{"compound": "Pd9Pt2RhSb8Sc", "space_group": "Pmc21, orthorhombic", "method": "ML-r2SCAN", "real part of the dielectric constant at a wavelength of 633 nm": -4.4}
{"compound": "CaGa12Rh4", "space_group": "Im-3, cubic", "method": "ML-r2SCAN", "real part of the dielectric constant at a wavelength of 633 nm": 4.6}
{"compound": "C3Cr4Sc2Si3", "space_group": "C2/c, monoclinic", "method": "ML-r2SCAN", "real part of the dielectric constant at a wavelength of 633 nm": 4.5}
{"compound": "B4CrTa3", "space_group": "Pmm2, orthorhombic", "method": "ML-r2SCAN", "real part of the dielectric constant at a wavelength of 633 nm": 1.5}